Within ML-r²SCAN, La$_{2}$In$_{4}$Zn$_{5}$ [Fmmm] is found to have a lowest plasmon energy of 11.7 eV.
Within ML-r²SCAN, ScNbZn$_{4}$ [F$\bar{4}$3m] is found to have a lowest plasmon energy of 14.6 eV.
Within ML-r²SCAN, HfGe$_{2}$ [Pm] is found to have a lowest plasmon energy of 18.2 eV.
Within ML-r²SCAN, GaCoPdAl [F-43m] is found to have a lowest plasmon energy of 17.6 eV.
Within ML-r2SCAN+rVV10, La3FeO [Pm-3m] is found to have a lowest plasmon energy of 9.2 eV.
Y$_{4}$Cu$_{3}$Co [P4/mmm] was studied in ML-r²SCAN, where its lowest plasmon energy equals 12.4 eV.
Within ML-r²SCAN, CaAlGe [Pnma] is found to have a lowest plasmon energy of 13.9 eV.
Ca$_{2}$BiPtO$_{6}$ [P2$_{1}$/c] was studied in ML-r²SCAN, where its lowest plasmon energy equals 2.2 eV.
Zr4TaRh3 [Pmm2] was studied in ML-r²SCAN, where its lowest plasmon energy equals 13.0 eV.
Within ML-r²SCAN, LaNi$_{6}$Na$_{6}$ [Cm] is found to have a lowest plasmon energy of 7.6 eV.
HfPtGe [I4/mmm] was studied in ML-r²SCAN, where its lowest plasmon energy equals 17.9 eV.
Nb$_{2}$Co$_{5}$GaB$_{2}$ [P4/mbm] was studied in ML-r²SCAN, where its lowest plasmon energy equals 19.4 eV.
Mn$_{9}$AlGa$_{2}$Sb$_{2}$Pt$_{4}$ [P4/mmm] was studied in ML-r²SCAN, where its lowest plasmon energy equals 16.3 eV.
PtSi$_{2}$Pd$_{5}$ [I4/mmm] was studied in ML-r²SCAN, where its lowest plasmon energy equals 17.4 eV.
HfCoZnIr [Pmmm] was studied in ML-r²SCAN, where its lowest plasmon energy equals 15.8 eV.
Within ML-r²SCAN, Sr2Zn3Al4Sn [P-4m2] is found to have a lowest plasmon energy of 12.5 eV.
Within ML-r²SCAN, Ta6ZnSn2 [P-62m] is found to have a lowest plasmon energy of 19.3 eV.
Within ML-r²SCAN, Sr2CaAl2In4Rh3 [Pnma] is found to have a lowest plasmon energy of 12.2 eV.
MgCrRu₂ [P4/mmm] was studied in ML-r²SCAN, where its lowest plasmon energy equals 14.0 eV.
Y$_{2}$GaPt$_{9}$ [P4/mmm] was studied in ML-r²SCAN, where its lowest plasmon energy equals 14.6 eV.
TiPtY2 [P4/mmm] was studied in ML-r²SCAN, where its lowest plasmon energy equals 11.9 eV.
Within ML-r²SCAN, CeAg₂Cr [Fm3̄m] is found to have a lowest plasmon energy of 10.8 eV.
Within ML-r²SCAN, YScNiIn [P4mm] is found to have a lowest plasmon energy of 12.6 eV.
Within ML-r²SCAN, Ba$_{2}$MgAu [Amm2] is found to have a lowest plasmon energy of 6.7 eV.